Estimates, from a fitted model

For each compound: ML-estimated band gap E_g [electronvolts]; ML-estimated volume per atom [Å³]; ML-estimated nanoindentation hardness [GPa]; ML-estimated thermal conductivity [W/(m K)]; ML-estimated melting point [K]
Im-3 Co3Zr0.4Ti3.6FeO12 = 1.71 10.38 8.0 2.6 1679
Cs0.92Ag3Au0.08S2 = 1.34 24.2 0.67 0.25 997
NaLiMoO4 = 4.44 13.09 3.34 2.4 1035
Rb2IrO3 = 0.54 18.56 3.62 1.9 1161
P6_3/mmc Rb0.75K2.25YSi2O7 = 5.86 15.62 5.2 1.9 1648
CsZn2B3S7 = 3.61 22.4 3.23 1.8 973
Cu0.98Ag0.98Zn0.99Ge0.28Si0.74Se4 = 1.91 22.6 2.71 0.67 1136
Cs3.98Rb0.02GeSe4 = 2.47 39.3 0.94 0.48 956